# Estimates from a network trained on simulations (not first-principles results)

ML-HSE06+SOC run on In₀.₇₅Al₀.₂₅As₀.₁₈₇₅P₀.₈₁₂₅/In₀.₆₈₇₅Ga₀.₃₁₂₅As₀.₉₃₇₅Sb₀.₀₆₂₅ heterojunction, coherently strained to (110)-oriented InP (remark: this method failed a lab check) finished: conduction band offset of the second layer with respect to the first layer = -0.54 eV
ML-HSE06+SOC run on GaAs₀.₁₂₅P₀.₆₂₅Sb₀.₂₅/Al₀.₃₇₅In₀.₆₂₅P heterojunction, coherently strained to (001)-oriented GaAs (remark: this method failed a lab check) finished: conduction band offset of the second layer with respect to the first layer = -0.03 eV
ML-HSE06+SOC run on Al0.6875Ga0.3125P/In0.3125Ga0.6875As0.25P0.75 on GaAs(001) (remark: this method failed a lab check) finished: conduction band offset of the second layer with respect to the first layer = 0.29 eV
ML-HSE06+SOC run on GaP/Al₀.₉₃₇₅In₀.₀₆₂₅P heterojunction, coherently strained to (001)-oriented Al₀.₃₇₅Ga₀.₆₂₅P (remark: this method failed a lab check) finished: conduction band offset of the second layer with respect to the first layer = -0.55 eV
ML-HSE06+SOC run on In₀.₄₃₇₅Al₀.₁₈₇₅Ga₀.₃₇₅P/Ga₀.₆₈₇₅In₀.₃₁₂₅P heterojunction, coherently strained to (001)-oriented GaAs (remark: this method failed a lab check) finished: conduction band offset of the second layer with respect to the first layer = -0.04 eV
ML-HSE06+SOC run on Al₀.₈₇₅In₀.₁₂₅Sb/In₀.₅Al₀.₁₈₇₅Ga₀.₃₁₂₅As heterojunction, coherently strained to (001)-oriented InP (remark: this method failed a lab check) finished: conduction band offset of the second layer with respect to the first layer = -0.66 eV
ML-HSE06+SOC run on Ge₀.₉₀₆₂₅Si₀.₀₉₃₇₅/Si heterojunction, coherently strained to (001)-oriented GaAs (remark: this method failed a lab check) finished: conduction band offset of the second layer with respect to the first layer = -0.72 eV
ML-HSE06+SOC run on Al0.4375Ga0.5625As0.75P0.25/AlAs0.875P0.125 on GaAs(110) (remark: this method failed a lab check) finished: conduction band offset of the second layer with respect to the first layer = -0.25 eV
ML-HSE06+SOC run on In₀.₃₁₂₅Al₀.₁₈₇₅Ga₀.₅N/Ga₀.₁₂₅Al₀.₈₇₅N heterojunction, coherently strained to (0001)-oriented GaN (remark: this method failed a lab check) finished: conduction band offset of the second layer with respect to the first layer = 1.70 eV
ML-HSE06+SOC run on GaSb/Zn0.3125Cd0.6875Se on GaAs(001) (remark: this method failed a lab check) finished: conduction band offset of the second layer with respect to the first layer = -0.57 eV
ML-HSE06+SOC run on In₀.₁₈₇₅Al₀.₀₆₂₅Ga₀.₇₅As/In₀.₂₅Al₀.₇₅As₀.₃₁₂₅P₀.₆₈₇₅ heterojunction, coherently strained to (110)-oriented Ge (remark: this method failed a lab check) finished: conduction band offset of the second layer with respect to the first layer = 0.15 eV
ML-HSE06+SOC run on In₀.₁₂₅Al₀.₈₁₂₅Ga₀.₀₆₂₅As/Al₀.₃₇₅In₀.₆₂₅Sb heterojunction, coherently strained to (110)-oriented Ge (remark: this method failed a lab check) finished: conduction band offset of the second layer with respect to the first layer = -0.34 eV
ML-HSE06+SOC run on Zn0.75Mg0.25Se/GaP0.5Sb0.5 on Si0.28125Ge0.71875(110) (remark: this method failed a lab check) finished: conduction band offset of the second layer with respect to the first layer = -0.01 eV
ML-HSE06+SOC run on Mg₀.₆₈₇₅Zn₀.₃₁₂₅Se/Al₀.₉₃₇₅In₀.₀₆₂₅As heterojunction, coherently strained to (001)-oriented Zn₀.₆₂₅Cd₀.₃₇₅Se (remark: this method failed a lab check) finished: conduction band offset of the second layer with respect to the first layer = 0.00 eV
ML-HSE06+SOC run on Ga₀.₉₃₇₅In₀.₀₆₂₅As/Al₀.₁₈₇₅Ga₀.₈₁₂₅As₀.₇₅P₀.₂₅ heterojunction, coherently strained to (001)-oriented In₀.₅₆₂₅Ga₀.₄₃₇₅P (remark: this method failed a lab check) finished: conduction band offset of the second layer with respect to the first layer = 0.34 eV
ML-HSE06+SOC run on In0.3125Al0.3125Ga0.375As0.3125P0.6875/In0.375Ga0.625As0.9375P0.0625 on GaAs(001) (remark: this method failed a lab check) finished: conduction band offset of the second layer with respect to the first layer = -0.59 eV
ML-HSE06+SOC run on Ge₀.₄₆₈₇₅Si₀.₅₃₁₂₅/Ga₀.₆₂₅In₀.₃₇₅As heterojunction, coherently strained to (001)-oriented Ge (remark: this method failed a lab check) finished: conduction band offset of the second layer with respect to the first layer = -0.02 eV
ML-HSE06+SOC run on Cd₀.₁₂₅Zn₀.₈₇₅Se/Zn₀.₆₈₇₅Cd₀.₃₁₂₅S₀.₃₁₂₅Se₀.₆₈₇₅ heterojunction, coherently strained to (110)-oriented In₀.₆₂₅Ga₀.₃₇₅P (remark: this method failed a lab check) finished: conduction band offset of the second layer with respect to the first layer = -0.15 eV
ML-HSE06+SOC run on In0.25Ga0.75As0.25Sb0.75/InAs0.9375Sb0.0625 on GaSb(110) (remark: this method failed a lab check) finished: conduction band offset of the second layer with respect to the first layer = -0.55 eV
ML-HSE06+SOC run on MgTe₀.₈₁₂₅Se₀.₁₈₇₅/Mg₀.₃₁₂₅Zn₀.₆₈₇₅Te heterojunction, coherently strained to (001)-oriented CdTe (remark: this method failed a lab check) finished: conduction band offset of the second layer with respect to the first layer = -0.24 eV
ML-HSE06+SOC run on Hg₀.₅Zn₀.₅S₀.₃₁₂₅Se₀.₆₈₇₅/In₀.₃₇₅Al₀.₅Ga₀.₁₂₅As heterojunction, coherently strained to (110)-oriented InAs (remark: this method failed a lab check) finished: conduction band offset of the second layer with respect to the first layer = 0.61 eV
ML-HSE06+SOC run on In0.625Al0.375P/In0.1875Ga0.8125As0.4375P0.5625 on GaAs(001) (remark: this method failed a lab check) finished: conduction band offset of the second layer with respect to the first layer = -0.16 eV
ML-HSE06+SOC run on In0.125Al0.4375Ga0.4375Sb/In0.0625Ga0.9375Sb on InP(110) (remark: this method failed a lab check) finished: conduction band offset of the second layer with respect to the first layer = -0.05 eV
ML-HSE06+SOC run on InP/InAs0.1875P0.8125 on GaSb(001) (remark: this method failed a lab check) finished: conduction band offset of the second layer with respect to the first layer = -0.08 eV